Calculated results with some random noise added

Task: estimate the approximate HSE result for the complex formed by a Ga dopant on an Al site and a Ti dopant on an Al site in AlN.
Answer: donor level (1+/0) above Ev 3.77 eV

Task: estimate the approximate HSE result for a N dopant on an O site in A-type La2O3.
Answer: acceptor level (0/1-) above Ev 2.26 eV

Q: What does approximate HSE give for the complex formed by a C dopant on an O site and a S dopant on an O site in m-HfO2 (remark: a level of C_O–S_O may be missing)?
A: The donor level (1+/0) above Ev is 2.93 eV.

Q: What does approximate HSE give for Ge on Ga's site next to a vacancy of N in wurtzite GaN (space group P63mc)?
A: The double donor level (2+/1+) above Ev is 2 eV.

Task: estimate the approximate HSE result for the complex formed by a Mg dopant on a B site and a Mg dopant on a B site in c-BN.
Answer: acceptor level (0/1-) above Ev 1.11 eV

Task: estimate the approximate HSE result for the complex formed by a substitutional S dopant and an interstitial F atom in Si.
Answer: donor level (1+/0) above Ev 0.92 eV

Q: What does approximate HSE give for a Mg dopant on a Si site in α-quartz SiO2 (remark: the host may rearrange around Mg_Si(+1); a lower state of Mg_Si(+1) may be missing; the host may rearrange around Mg_Si(0))?
A: The donor level (1+/0) above Ev is 1.31 eV.

Q: What does approximate HSE give for the complex formed by a B dopant on a Si site and a P dopant on a Si site in sinoite (Si2N2O) (remark: some electrons of B_Si–P_Si(-4) may be the host's own; B_Si–P_Si(-4) may not be converged; the host may rearrange around B_Si–P_Si(-4))?
A: The transition level (2-/4-) above Ev is 6.28 eV.

Q: What does approximate HSE give for the complex formed by a Ca dopant on an Al site and a Zr dopant on an Al site in α-Al2O3?
A: The double donor level (2+/1+) above Ev is 0.01 eV.

Task: estimate the approximate HSE result for the complex formed by a C dopant on an O site and a Sn dopant on an In site in bixbyite In2O3 (remark: C_O–Sn_In(+5) may not be converged).
Answer: transition level (5+/2+) above Ev 2.54 eV

Q: What does approximate HSE give for the complex formed by an Al dopant on a Zr site and an O monovacancy in HfZrO4 (space group Pc) (ordered alloy phase)?
A: The acceptor level (0/1-) above Ev is 4.91 eV.

Task: estimate the approximate HSE result for the complex formed by a C-on-Si antisite and a C-on-Si antisite in 4H-SiC (space group P63mc).
Answer: donor level (1+/0) above Ev -0.31 eV